{"formula": "RuTaTi4", "sg": "C2/m, monoclinic", "xc": "ML-r2SCAN", "estimated bandgap energy [eV]": 0.00}
{"formula": "Hg9SnPuLi8", "sg": "R-3m, rhombohedral", "xc": "ML-r2SCAN", "estimated bandgap energy [eV]": 0.00}
{"formula": "Y3Co2Sn4", "sg": "C2/m", "xc": "ML-r2SCAN", "estimated bandgap energy [eV]": 0.00}
{"formula": "AgNi6Cu", "sg": "P4/mmm, tetragonal", "xc": "ML-r2SCAN", "estimated bandgap energy [eV]": 0.00}